Machine-learning estimates, not calculations

MgO in Fm-3m, interstitial K next to interstitial Mn by ML-HSE06 → binding energy (positive if they attract) (Fermi level at mid-gap) -0.2 eV
GaN (gallium nitride), pair made of a substitutional C impurity at the Ga site and a substitutional Se impurity at the N site by ML-estimated HSE06 → binding energy (positive if they attract) (C_Ga(+1) + Se_N(+1) + e⁻ → C_Ga–Se_N(+1)) 1.16 eV
m-zirconia, pair made of a substitutional B impurity at the Zr site and a substitutional Ta impurity at the Zr site by ML-predicted HSE06 → binding energy (positive if they attract) (B_Zr(+2) + Ta_Zr(+1) → B_Zr–Ta_Zr(+3)) -0.06 eV
AlN (aluminum nitride), pair made of a substitutional As impurity at the N site and a substitutional S impurity at the N site by surrogate HSE06 → binding energy (positive if they attract) (As_N(+2) + S_N(+1) → As_N–S_N(+3)) -0.57 eV
CdTe (cadmium telluride), pair made of a substitutional I impurity at the Te site and vanadium in an interstitial position by estimated HSE06 → binding energy (positive if they attract) (Fermi level at the conduction band's bottom) 0.33 eV
ZnO (zinc oxide), pair made of a substitutional La impurity at the Zn site and Cu in an interstitial position by surrogate HSE06 → binding energy (positive if they attract) (Fermi level at mid-gap) -0.33 eV
C in Fd-3m, Co on C's site next to S on C's site by ML-predicted HSE06 → binding energy (positive if they attract) (Co_C(0) + S_C(+1) → Co_C–S_C(+1)) 3.09 eV
β-Ga2O3 in C2/m, Ta on Ga's site next to interstitial Li by surrogate HSE06 → binding energy (positive if they attract) (Fermi level at mid-gap) -0.7 eV
HfO$_2$ (hafnium oxide) in Pca2$_1$, orthorhombic, pair made of a substitutional Y impurity at the Hf site and Cu in an interstitial position by estimated HSE06 → binding energy (positive if they attract) (Y_Hf(-1) + Cu_i(+2) → Y_Hf–Cu_i(+1)) 0.48 eV
4H-silicon carbide, pair made of a substitutional Al impurity at the Si site and Fe in an interstitial position by ML-predicted HSE06 → binding energy (positive if they attract) (Al_Si(-1) + Fe_i(0) → Al_Si–Fe_i(-1)) 0.18 eV
alpha-Al2O3 in R-3c, Ga on Al's site next to P on Al's site by surrogate HSE06 → binding energy (positive if they attract) (Ga_Al(0) + P_Al(-4) → Ga_Al–P_Al(-4)) 0.36 eV
Ge (germanium), pair made of a substitutional Al atom and a substitutional H atom by ML-predicted HSE06 → binding energy (positive if they attract) (Al_Ge(-1) + H_Ge(-3) → Al_Ge–H_Ge(-4)) -0.55 eV
tetragonal SrTiO3 in I4/mcm, B on Ti's site next to La on Sr's site by ML-HSE06 → binding energy (positive if they attract) (B_Ti(+1) + La_Sr(+1) → B_Ti–La_Sr(+2)) 0.02 eV
sinoite (disilicon dinitride oxide), pair made of a N-on-O antisite defect and a substitutional S impurity at the N site by surrogate HSE06 → binding energy (positive if they attract) (Fermi level at the valence band's top) -0.27 eV
Si (silicon), pair made of C in an interstitial position and Cu in an interstitial position by ML-estimated HSE06 → binding energy (positive if they attract) (C_i(0) + Cu_i(+1) → C_i–Cu_i(+1)) 0.81 eV
quartz (silica) in P3$_2$21, trigonal, pair made of a substitutional N impurity at the O site and Cr in an interstitial position by ML-estimated HSE06 → binding energy (positive if they attract) (N_O(0) + Cr_i(+1) → N_O–Cr_i(+1)) 2.67 eV